Machine-learning estimates, not calculations

HfZrO4 [Pc], Mg_Hf-Ti_Zr complex, an ordered alloy by estimated HSE06 (remark: shallow levels aren't counted) -> thermodynamic charge transition level (+1/0) from the valence band 0.77 eV
ZnSe [F-43m], interstitial gallium diffusion, zinc-blende, charge +3 by estimated r2SCAN -> activation energy for migration 1.25 eV
wurtzite GaN, S_N-Ta_Ga pair by ML-predicted HSE06 -> binding energy (positive if they attract) (S_N(+1) + Ta_Ga(0) → S_N–Ta_Ga(+1)) 0.35 eV
rutile TiO2 [P42/mnm], Se at an O site beside S in place of one O atom by surrogate HSE06 -> binding energy of the complex formed via S_O(+6) + Se_O(+2) → S_O–Se_O(+8) 0.04 eV
germanium, Mn on the Ge site next to interstitial F by estimated HSE06 -> complex binding energy with E_F at the valence band's top 0.55 eV
4H-SiC [P63mc], Zn at a site normally held by C adjacent to the C_Si substitutional defect by ML-HSE06 -> complex binding energy, C_Si(0) + Zn_C(0) → C_Si–Zn_C(0) 2.11 eV
zinc-blende GaAs, C_As-H_i complex by ML-HSE06 -> binding energy with the Fermi level at mid-gap 1.36 eV
m-HfO2, Ta on Hf's site next to W on Hf's site by ML-predicted HSE06 -> complex binding energy for total charge -2 0.01 eV
bixbyite In2O3 [Ia-3], Mo on In's site next to W on In's site by ML-predicted HSE06 -> neutral complex dissociation energy -0.29 eV
α-Al2O3, first-neighbour pair formed by the Si_Al substitutional defect and the Si_Al substitutional defect by ML-predicted HSE06 -> stabilization energy of the pair in Si_Al(-1) + Si_Al(+1) → Si_Al–Si_Al(0) 1.1 eV
monoclinic ZrO2 [P21/c], F at an interstitial site with the Cl interstitial as its nearest neighbour by estimated HSE06 (remark: shallow levels aren't counted) -> thermodynamic 0/-1 level above the valence band 2.78 eV
monoclinic Ga2O3, La_Ga-Mg_Ga complex by ML-estimated HSE06 -> binding energy associated with La_Ga(0) + Mg_Ga(-1) → La_Ga–Mg_Ga(-1) 0.07 eV
AlAs, diffusing P interstitials in the 0 charge state, zinc-blende by ML-predicted HSE06 -> rate-limiting migration barrier 1.08 eV
silicon, Li interstitial in the first coordination shell of the Fe_i defect by ML-HSE06 (remark: shallow levels aren't counted) -> transition level above valence band (+2/+1) 0.31 eV
orthorhombic Si2N2O, C occupying one N site as a nearest neighbour of substitutional Lu on the Si site by estimated HSE06 -> energy gain upon C_N(-1) + Lu_Si(-1) → C_N–Lu_Si(-2) -1.29 eV
hexagonal La2O3, Fe on the La sublattice next to the V_O defect by ML-estimated HSE06 (remark: shallow levels aren't counted) -> thermodynamic charge transition level (+3/+2) from the valence band 0.75 eV